Calculated results with some random noise added

approximate HSE06 run on wurtzite AlN, Zn in place of one Al atom beside Ti replacing an Al atom finished: transition level above valence band (+1/0) = 0.61 eV
approximate HSE06 run on Hf0.5Zr0.5O2 in hafnia's polar orthorhombic form, with Hf and Zr in alternate (001) planes, vacancy of Zr next to interstitial H (remark: the host may rearrange around v_Zr–H_i(+2); a lower state of v_Zr–H_i(+2) may be missing; the host may rearrange around v_Zr–H_i(+1)) finished: +2/+1 ionization level above the VBM = 0.46 eV
approximate HSE06 run on θ-Al2O3, nearest-neighbor pair of a H atom at an interstitial site and a vacant O site (remark: the atom fills the vacancy) finished: transition level above valence band (+1/-1) = 5.17 eV